Estimates for ideal, clean interfaces

body-centered cubic Li(110) grown on cubic Ti2C(110) / ML-r²SCAN+rVV10 / ideal work of separation 2.62 J m-2
Zn(0001) on ZrC(110) (rock salt structure) / ML-r²SCAN+rVV10 (remark: this method has passed no lab check, and failed one on pairs that react) / ideal work of separation 2.94 J m-2
Pm-3n V3Sb(100) on R-3m Th3N4(0001) / ML-r²SCAN+rVV10 (remark: this method failed a lab check: work of separation) / ideal work of separation 2.36 J m-2
tetragonal NiSi3P4(102) grown on monoclinic MgWO4(110) / ML-r²SCAN+rVV10 / ideal work of separation 0.84 J m-2
face-centered cubic Ni(111) grown on cubic Sr3SnO(100) / ML-r²SCAN+rVV10 / ideal work of separation 2.18 J m-2
hexagonal Mg(0001) grown on orthorhombic perovskite NaMgF3(010) / ML-r²SCAN+rVV10 (remark: this method failed a lab check: work of separation) / ideal work of separation 0.39 J m-2
P-31m Ta2N(11-2-1) on Fm-3m ErAs(100) / ML-r²SCAN+rVV10 / ideal work of separation 2.28 J m-2
fluorite-type DyH2(111) grown on CrVO4-type InVO4(010) / ML-r²SCAN+rVV10 (remark: this method failed a lab check: work of separation) / ideal work of separation 2.17 J m-2
Pb(001) on tetragonal zirconia-type ZrO2(101) / ML-r²SCAN+rVV10 (remark: this method failed a lab check: a work of adhesion's change between two substrates) / ideal work of separation 0.41 J m-2
Pm-3m CoAl(110) on Pnma LaAsTe(101) / ML-r²SCAN+rVV10 (remark: this method failed a lab check: work of separation) / ideal work of separation 1.3 J m-2
P63/mmc Tm(0001) on P6422 TaSi2(0001) / ML-r²SCAN+rVV10 / ideal work of separation 3.55 J m-2
tetragonal WSi2(001) grown on hexagonal V2AlC(0001) / ML-r²SCAN+rVV10 / ideal work of separation 4.86 J m-2
CsCl-type YAg(110) grown on trigonal MgI2(0001) / ML-r²SCAN+rVV10 (remark: this method failed a lab check: work of separation) / ideal work of separation 0.34 J m-2
P213 RhSi(110) on F-43m InSb(110) / ML-r²SCAN+rVV10 (remark: this method failed a lab check: work of separation) / ideal work of separation 1.32 J m-2
hexagonal Ti2GaC(0001) grown on trigonal Sc2C(01-11) / ML-r²SCAN+rVV10 / ideal work of separation 3.17 J m-2
cubic HoTl(110) grown on tetragonal Nb5Si3(101) / ML-r²SCAN+rVV10 / ideal work of separation 2.84 J m-2